# Properties predicted by machine learning for materials that may not exist (not calculations)

| formula | symmetry | case | method | remark | ΔEf(q = -1) with the Fermi energy at the VBM [eV] |
|---|---|---|---|---|---|
| Li2In2Te3Se | No. 5 | Br_Te center, growth conditions most conducive to defect formation | ML-r2SCAN+rVV10 with HSE06 band edges | further charges may be stable | 3.03 |